Approximate values: calculated results with some random noise added.

Result for the Si0.75Ge0.25/Si(110) heterostructure with an interfacial Ge or Si atom replaced by Sn (1.19×10¹⁴ per cm²) (remark: the alloy is an ordered stand-in), approximate HSE06 level, interfacial segregation energy (Si bulk reference): -0.02 eV.
As for the Si0.5Ge0.5/Si(111) heterostructure with an interfacial Ge or Si atom replaced by Be (1.95×10¹⁴ per cm²) (remark: the alloy is an ordered stand-in), the interfacial segregation energy (Si bulk reference) with approximate HSE06 comes out at about -0.64 eV.
The entry for Tl substituting for Ge or Si at the Ge/Si(001) heterointerface (0.84×10¹⁴ per cm²) records the approximate r2SCAN interfacial segregation energy (Ge bulk reference) as 0.01 eV.
The approximate HSE06 data give the dopant energy at the interface relative to that in bulk In0.5Al0.5As for the P-on-As substitutional defect at the interface of In0.5Al0.5As on (001)-oriented In0.5Ga0.5As (1.44×10¹⁴ per cm²) as 0.03 eV.
